ML estimates for known or invented materials (not simulated directly):

| compound | symmetry | method | mean tensile surface stress (τ11 + τ22)/2 [N/m] |
|---|---|---|---|
| (-121) Cs4O8P2Pd surface | P-1 | ML-r2SCAN | 0.29 |
| (210) GaNiS3Sc3 surface | P4mm | ML-r2SCAN | 1.09 |
| (10-10) BaBeS5Y2 surface | P31m | ML-r2SCAN | 0.30 |
| (10-11) IrSc3 surface | P6_3/mmc | ML-r2SCAN | 1.17 |